Surrogate-model predictions for possibly hypothetical materials

According to ML-r2SCAN, Gd2Cr3S12 (P-1) (at 300 K) has a median lifetime of the phonons responsible for heat conduction of 6.6 ps. At the ML-r²SCAN+U level, NpRb$_{2}$O$_{4}$ (#139) (temp. 300 K) shows a median lifetime of the phonons responsible for heat conduction of 8.3 ps. At the ML-r2SCAN level, SnCa$_{4}$Se$_{4}$S (#12) (temp. 300 K) shows a median lifetime of the phonons responsible for heat conduction of 7.8 ps. According to ML-r2SCAN, ScLuO$_{2}$Te (#11) (temp. 300 K) has a median lifetime of the phonons responsible for heat conduction of 12.8 ps. According to ML-r2SCAN, MnLi$_{2}$F$_{6}$ (#136) (temp. 300 K) has a median lifetime of the phonons responsible for heat conduction of 3.50 ps. According to ML-r2SCAN, SrZnPtO₄ (Imma, #74) (at 300 K) has a median lifetime of the phonons responsible for heat conduction of 14.8 ps. According to ML-r2SCAN, CsLa3F10 (Fm-3m) (at 300 K) has a median lifetime of the phonons responsible for heat conduction of 10.2 ps. According to ML-r²SCAN+rVV10, TlP$_{4}$AuSe$_{5}$ (#15) (temp. 300 K) has a median lifetime of the phonons responsible for heat conduction of 3.32 ps. At the ML-r²SCAN+rVV10 level, AgYGe$_{2}$Te$_{4}$ (#160) (temp. 300 K) shows a median lifetime of the phonons responsible for heat conduction of 4.7 ps. At the ML-r2SCAN level, BiSrO$_{2}$I (#63) (temp. 300 K) shows a median lifetime of the phonons responsible for heat conduction of 9.7 ps. At the ML-r²SCAN+U level, Re$_{2}$HgBa$_{4}$O$_{12}$ (#1) (temp. 300 K) shows a median lifetime of the phonons responsible for heat conduction of 4.4 ps. At the ML-r²SCAN+rVV10 level, LiDyTe2 (R-3m) (at 300 K) shows a median lifetime of the phonons responsible for heat conduction of 7.1 ps.